Predictions of a model fitted to DFT

With ML-r2SCAN+rVV10, we obtain for an orthorhombic PaO4B(100) slab [Pmma] an IP of 7.26 eV. With ML-r2SCAN+rVV10 with HSE06 band edges, we obtain for 1L-TiS3 supported on lead (111) (remark: this method failed a lab check) a Schottky barrier height for electrons of 0.19 eV. Calculations on the (001) surface of Ni2IrGa [P4/mmm] with ML-r²SCAN yield a surface energy σ of 2.20 J m⁻². With ML-r2SCAN+rVV10, we obtain for orthorhombic RbAsSeS5 [Pmn21] a rigidity modulus of 6.0 GPa.